Estimated by a model fitted to DFT

ML-estimated r2SCAN+rVV10 run on LaPt2 (110) on a Pd5B2 (100) substrate finished: work of interfacial separation = 2.67 J/m^2
ML-estimated r2SCAN+rVV10 run on LaRh2 (111) on a Rh (111) substrate finished: work of interfacial separation = 3.58 J/m^2
ML-estimated r2SCAN+rVV10 run on Pa (101) on a ScAlN2 (100) [wurtzite (11-20)] substrate (remark: this method failed a lab check: work of separation) finished: work of interfacial separation = 3.09 J/m^2
ML-estimated r2SCAN+rVV10 run on CoSn (0001) on a CaI2 (0001) substrate (remark: this method failed a lab check: work of separation) finished: work of interfacial separation = 0.29 J/m^2
ML-estimated r2SCAN+rVV10 run on Ni3C (10-14) on a PdSb2 (110) substrate finished: work of interfacial separation = 3.42 J/m^2
ML-estimated r2SCAN+rVV10 run on Al (111)/ZnTiO3 (0001) (remark: this method failed a lab check: a work of adhesion's change between two substrates) finished: work of separation (WoS) = 1.07 J/m^2
ML-estimated r2SCAN+rVV10 run on Ca4As2O (001) on a CuRhO2 (10-14) substrate finished: work of interfacial separation = 1.99 J/m^2
ML-estimated r2SCAN+rVV10 run on TbMg (110) on a TaMoN (001) substrate finished: work of interfacial separation = 2.12 J/m^2
ML-estimated r2SCAN+rVV10 run on Nb (110) on an OsP2 (101) substrate (remark: this method failed a lab check: work of separation) finished: work of interfacial separation = 4.39 J/m^2
ML-estimated r2SCAN+rVV10 run on Na (110) on a CaPtO3 (110) substrate (remark: this method failed a lab check: work of separation) finished: work of interfacial separation = 2.67 J/m^2
ML-estimated r2SCAN+rVV10 run on Sn (100) on an YCuO2 (11-20) substrate (remark: this method failed a lab check: work of separation) finished: work of interfacial separation = 0.79 J/m^2
ML-estimated r2SCAN+rVV10 run on Pm-3m FeCo(110) on I23 Bi12SiO20(110) (remark: this method failed a lab check: work of separation) finished: work of interfacial separation = 1.56 J/m^2